Predictions of a model fitted to DFT for known or invented materials (not calculations)

Cd and Mg on each other's sites in MgCdSi2P4 [P21] (charge: 0) was studied in ML-r2SCAN, where its defect formation energy E_form of a closely spaced antisite pair equals -0.01 eV.
A pair of Bi_Sr and Sr_Bi antisite defects in orthorhombic Bi2SrO4 [Pnma] (charge: 0) was studied in ML-r2SCAN, where its defect formation energy E_form of a closely spaced antisite pair equals 1.06 eV.
Within ML-r2SCAN, a pair of Sr_Se and Se_Sr antisite defects in monoclinic Rh2SrSe4 [P2_1/m] (charge: 0) is found to have a defect formation energy E_form of a closely spaced antisite pair of 4.77 eV.
P and S on each other's sites in YPS4 [P-1] (charge: 0) was studied in ML-r2SCAN+rVV10, where its defect formation energy E_form of a closely spaced antisite pair equals 3.85 eV.
A pair of Zn_Bi and Bi_Zn antisite defects in hexagonal BiZn5La5 [P-6m2] (charge: 0) was studied in ML-r2SCAN, where its defect formation energy E_form of a closely spaced antisite pair equals 0.84 eV.
A pair of Y_Zn and Zn_Y antisite defects in tetragonal Sn2Zn5Y2Sr [P4/mmm] (charge: 0) was studied in ML-r2SCAN, where its defect formation energy E_form of a closely spaced antisite pair equals 1.64 eV.
A pair of Ag_Sb and Sb_Ag antisite defects in orthorhombic AgSbSeS [Cmcm] (charge: 0) was studied in ML-r2SCAN+rVV10, where its defect formation energy E_form of a closely spaced antisite pair equals 0.77 eV.
Within ML-r2SCAN+rVV10, a pair of Ag_La and La_Ag antisite defects in tetragonal LaAgSe2 [I-42d] (charge: 0) is found to have a defect formation energy E_form of a closely spaced antisite pair of 1.62 eV.